Surrogate-model predictions

Within ML-estimated r²SCAN+rVV10, hexagonal YCuO2 (10-10) grown on monoclinic ZnWO4 (010) is found to have an interfacial work of separation of 0.8 J m⁻².

Within ML-estimated r²SCAN+rVV10, orthorhombic Hf3AlN (001) grown on cubic HfRu (110) is found to have an interfacial work of separation of 3.6 J m⁻².

cubic KMgH3 (110) grown on orthorhombic Bi2Al4O9 (010) was studied in ML-estimated r²SCAN+rVV10, where its interfacial work of separation equals 0.6 J m⁻².

Hf (0001) on a corundum-structured In2O3 (11−20) substrate was studied in ML-estimated r²SCAN+rVV10 (remark: this method failed a lab check: a work of adhesion's change between two substrates), where its interfacial work of separation equals 4.8 J m⁻².

Within ML-estimated r²SCAN+rVV10, cubic NbIr3 (100) grown on tetragonal Cu2ZnSnS4 (100) (remark: this method failed a lab check: work of separation) is found to have an interfacial work of separation of 3 J m⁻².

orthorhombic Ru2Si (010) grown on hexagonal Ti (0001) was studied in ML-estimated r²SCAN+rVV10, where its interfacial work of separation equals 5.4 J m⁻².

Within ML-estimated r²SCAN+rVV10, P-31c Ti3O(0001) on R-3m B6O(0001) (remark: this method failed a lab check: work of separation) is found to have an interfacial work of separation of 4.8 J m⁻².

Within ML-estimated r²SCAN+rVV10, orthorhombic BaAg2 (011) grown on orthorhombic V6Si5 (110) is found to have an interfacial work of separation of 1.7 J m⁻².